| Formula | Space group | Method | Remark | Highest Γ-point phonon frequency [cm-1] |
|---|---|---|---|---|
| Re3Cd4MnCl4O16 | Cc, monoclinic | ML-r²SCAN | without LO-TO splitting | 1020 |
| GeS2 | R-3m, rhombohedral | ML-r²SCAN+rVV10 | without LO-TO splitting | 384 |
| CuGa | Pnma | ML-r²SCAN | without LO-TO splitting | 236 |
| orthorhombic Ta2CaO6 | - | ML-r²SCAN | without LO-TO splitting | 914 |
| Ga2Se2S | Imm2, orthorhombic | ML-r²SCAN+rVV10 | without LO-TO splitting | 377 |
| V2ZrCaO8 | C2/m, monoclinic | ML-r²SCAN | without LO-TO splitting | 963 |
| PbIn(BF4)F2 | P1 | ML-r²SCAN+rVV10 | without LO-TO splitting | 1110 |
| BaNb4Ag2O12 | P4/mmm | ML-r²SCAN | without LO-TO splitting | 879 |
| Sc15BiO24 | P1, triclinic | ML-r²SCAN | without LO-TO splitting | 674 |
| CaNb2O4 | Pbcm | ML-r²SCAN | without LO-TO splitting | 707 |
| Cu2CdSiS4 | Pmn21 | ML-r²SCAN | without LO-TO splitting | 517 |
| SrIn4S3 | I4/mmm, tetragonal | ML-r²SCAN | without LO-TO splitting | 205 |
| NbHfYO6 | P2_12_12_1, orthorhombic | ML-HSE | without LO-TO splitting | 831 |
| Au2Cu3Lu2S | P3m1, trigonal | ML-r²SCAN | without LO-TO splitting | 259 |
| CaLu2S4 | P2/m | ML-HSE | without LO-TO splitting | 318 |
| Ti8La4SrO23 | Imma, orthorhombic | ML-HSE | without LO-TO splitting | 848 |
| PdTiO4 | Cm, monoclinic | ML-r²SCAN | without LO-TO splitting | 752 |
| AgCa5SO9 | Pna2_1, orthorhombic | ML-r²SCAN | without LO-TO splitting | 897 |
| AlCaGe | P6_3/mmc, hexagonal | ML-r²SCAN | without LO-TO splitting | 373 |
| AlMg2O3F | Imma, orthorhombic | ML-r²SCAN | without LO-TO splitting | 754 |
| BiSiS3 | P-31m, trigonal | ML-r²SCAN+rVV10 | without LO-TO splitting | 610 |
| cubic Tm2O3 | - | ML-r²SCAN | without LO-TO splitting | 610 |
| InTlNa2Cl6 | R3, rhombohedral | ML-r²SCAN+rVV10 | without LO-TO splitting | 279 |
| GaCo2Nb2Sb | I-42d, tetragonal | ML-r²SCAN | without LO-TO splitting | 292 |